Neural-network predictions for possibly hypothetical materials:

[ML-r²SCAN] Ba3AlSi (C2/m): product of resistivity and mean free path = 72 ×10⁻¹⁶ Ω m²
[ML-r²SCAN] ZrTiNb5Co5Pt4 (Imm2): product of resistivity and mean free path = 24.1 ×10⁻¹⁶ Ω m²
[ML-r²SCAN+rVV10] Ba3Al2 (I4/mmm): product of resistivity and mean free path = 38.7 ×10⁻¹⁶ Ω m²
[ML-r²SCAN] Sr2CaSn7Au7 (P-4m2): product of resistivity and mean free path = 20.8 ×10⁻¹⁶ Ω m²
[ML-r²SCAN] YZr5Ir6 (Cmmm): product of resistivity and mean free path = 9.8 ×10⁻¹⁶ Ω m²
[ML-r²SCAN] Sr3Y3Ir8Au2 (P4/mmm): product of resistivity and mean free path = 16.2 ×10⁻¹⁶ Ω m²
[ML-r²SCAN] CaPd2Ag2 (I4/mmm): product of resistivity and mean free path = 15.8 ×10⁻¹⁶ Ω m²
[ML-r²SCAN] Mo2Rh2O7 (Fd-3m): product of resistivity and mean free path = 37.9 ×10⁻¹⁶ Ω m²